## AuCuPd2Sr2Te6 [P2/m]
ML-r²SCAN+rVV10 results
formation energy from the elements: -0.74 eV per atom

## crystalline Ti3HfN4/a-Al2O3 interface
ML-DFT (r2SCAN) results
remark: a learned potential made the glass
rigid work of separation: 1.37 J/m^2

## Gd6O12Te [R-3]
ML-DFT (r2SCAN) results
remark: without LO-TO splitting
highest-frequency Γ mode without LO–TO splitting: 690 1/cm

## Ca3AlZn6Ga9P16 [Pca21]
ML-DFT (r2SCAN) results
high-frequency dielectric constant ε∞ (r2SCAN): 9.9

## PbZrO3/LaScO3 heterojunction on YSc0.25In0.75O3(001)
an ML model of a dielectric-dependent hybrid+SOC results
remark: this method failed a lab check
CBO (LaScO3 relative to PbZrO3): 2.06 eV

## I41/a BaMoO4 (001)/I-42d CdSnAs2 (100) stack, fit 3
ML-r²SCAN+rVV10 with HSE06 band edges results
VBO (BaMoO4 relative to CdSnAs2): -3.82 eV

## GeO2 [P3121], germanium-site aluminum
ML-PBE0 results
remark: further charges may be stable
acceptor level (0/-) above Ev: 2.09 eV

## amorphous Si74Ni14Ta6Ti6 oxide
ML-r²SCAN with HSE06's shift results
remark: a learned potential made the glass; this method failed a lab check
estimated Tauc band gap: 4.92 eV